Neither calculated nor measured, every value below is a machine-learned model's estimate of what the named method would find. Some random noise has been added.

Applied to the Mg–Fe complex (Mg(Ge)–Fe(i)) in zinc-blende Si0.5Ge0.5 (ordered alloy), surrogate HSE06 gives the complex binding energy (positive means attraction) for neutral defects as about 2.01 eV.
Q: What is the surrogate HSE06 binding energy (positive if they attract) (between neutral defects) for palladium at an interstitial site paired with niobium at an interstitial site in CuAu-I ordered In$_{0.5}$Ga$_{0.5}$As (P$\bar{4}$m2, ordered alloy)? A: 1.0 eV.
The surrogate HSE06 prediction for the binding energy of the complex (neutral pair from neutral constituents, > 0 is attractive) of a S interstitial defect next to a Ga-on-Y substitution (S_i–Ga_Y) in cubic Y2O3 (Ia-3, #206) is 1.53 eV.
For the binding energy (neutral pair from neutral constituents, isolated defects minus complex) for Ti on Ge's site next to interstitial N in diamond-cubic Ge (Fd-3m), the surrogate HSE06 value is 2.0 eV.
